Estimates, from a fitted model

Columns: ML-estimated highest phonon frequency [THz]; ML-estimated Debye temperature [K]; ML-estimated mean atomic volume [Å^3]; ML-estimated Hill shear modulus [GPa]; ML-estimated heat conductivity [W/(m K)]
GaHoGe is 7.17 292 20.0 46.2 17
LuCsSe2 is 5.46 198 31.0 24.2 1.7
MgH2Re2F14 is 41.8 234 13.55 12.1 1.8
NdFe3Sb4O12 is 21.9 389 13.47 47.7 2.2
NiNb2S6 is 13.1 299 18.46 29.3 7.2
GaRbH4 is 54.6 195 17.15 6.0 2.0
caesium tetrafluorobromate is 16.4 139 20.7 5.8 0.57
Tl16H8Se2Cl2F2 is 29.5 107 22.2 7.7 3.1
Mn3Sc6Hf2S16 is 10.9 312 21.1 30.4 2.4
NbK3S4 is 13.5 201 29.1 8.3 1.3
Ca2NiBr1.9I0.1O2 is 18.5 268 18.78 24.8 3.0
Gd3Ag4Ge3.8Si0.2 is 7.80 272 20.2 46.7 9
NiLiAs is 10.3 307 14.09 29.7 12
Li6YbB4Pt3C6 is 52.4 355 11.48 45.2 6.3
Ag2Al36Gd3 is 11.0 410 17.85 45.9 26
Pb2KF5 is 11.1 205 17.44 17.0 0.9
CuSnGe3O9 is 28.2 450 12.43 50 4.7
Cr0.7As0.3PS4 is 18.4 260 22.0 15.9 2.6
RbCu3S3Cl is 11.0 232 20.5 17.1 0.77
AuKN2 is 43.5 188 19.70 12.6 2.8
SrCo0.92Mn0.08O2.5 is 20.4 374 13.09 50 2.4
Ba2BSF11 is 29.2 232 14.96 12.2 1.1
calcium nitride chloride is 13.0 437 19.09 43.3 4.8
TlZnZrF7 is 18.4 266 14.72 23.2 1.0
CrAsS4 is 14.0 268 20.6 19.8 3.8
LiCr2H3O8 is 60.7 338 11.57 14.0 2.3
NaPC2O6 is 53.4 379 12.07 18.0 2.7
Cd2Ga3AlSe2S6 is 12.7 268 23.1 22.9 1.6
Ca8B5IN10 is 53.3 449 15.45 38.1 3.9
CsCoC2 is 50.8 204 23.2 15.3 5.0
GaTbTe is 5.95 225 25.8 32.2 9
YbBaO3 is 18.2 343 15.58 53 3.1